Throughout this document, values are a machine-learned model's estimates of what the named functional would produce, not calculations or measurements. Some random noise has been added.

The ML-predicted HSE06 number for the binding energy (separated minus paired, all defects neutral) of P substituting for Ge paired with the O interstitial at nearest-neighbour distance in SiGe, ordered as zinc blende (the real alloy is random) is about 0.5 eV.
Method: ML-predicted HSE06; property: binding energy of the added interstitial; structure: the complex formed when a single W interstitial joins the Ga4V cluster in silicon (remark: all defects neutral); value: 2.53 eV.
What does ML-predicted HSE06 give for the association energy (energy released on pairing, with all species neutral) of the nearest-neighbour pair of interstitial C and the Hf-on-Ge substitution in germanium? 2.21 eV.
If ML-predicted HSE06 is used for a defect pair in germanium with the Ga-on-Ge substitution next to vanadium on the Ge sublattice, the resulting neutral-state binding energy is 0.74 eV.
The ML-predicted HSE06 data give the incremental interstitial binding energy for the defect in Si made by adding an extra Co atom between lattice sites to a monovacancy with four Al substituted in its first shell (remark: all defects neutral) as about 2.08 eV.
Within ML-predicted HSE06, the complex binding energy (sum of the two neutral formation energies minus that of the neutral pair) for Ge containing a substitutional Hf atom and a substitutional As atom as nearest neighbours comes to 1.14 eV.
Density functional theory with ML-predicted HSE06 puts the binding energy (energy released when two neutral defects form a neutral pair) for SiGe, ordered as zinc blende (the real alloy is random) with an interstitial W atom sitting right next to the Zr interstitial at 0.8 eV.
In this work, the pairwise binding energy for a substitutional Ta atom in the first coordination shell of an extra Ru atom between lattice sites in Si (Fd-3m) (remark: all defects neutral) at the ML-predicted HSE06 level is 1.86 eV.
At the ML-predicted HSE06 level, the vacancy-dopant cluster binding energy (amount by which the neutral cluster lies below all its isolated neutral parts) for a vacancy decorated with three Sb and one In on adjacent substitutional sites in Si (Fd-3m) is about 6.3 eV.
For the neutral-interstitial binding energy of a dopant-vacancy complex of composition C3V in silicon with a single C interstitial attached, ML-predicted HSE06 yields about 3.1 eV.
If ML-predicted HSE06 is used for Ni occupying one Si site and the Cu_Si substitutional defect in adjacent positions in the SiGe (F-43m) lattice, the resulting binding energy (cost of moving the two defects far apart, all species neutral) is 0.3 eV.
The ML-predicted HSE06 number for the defect-pair binding energy (all species neutral, positive for attraction) of the nearest-neighbour pair of interstitial H and Ca occupying one Ge site in SiGe, ordered as zinc blende (the real alloy is random) is about 2.3 eV.
[ML-predicted HSE06] The pair binding energy (neutral charge states, negative if unbound) for the nearest-neighbour configuration of substitutional Sb and interstitial Na in Si is about 0.2 eV.
Density functional theory with ML-predicted HSE06 puts the interstitial trapping energy for interstitial Ti added to the BiV complex in germanium (remark: all defects neutral) at 2.6 eV.
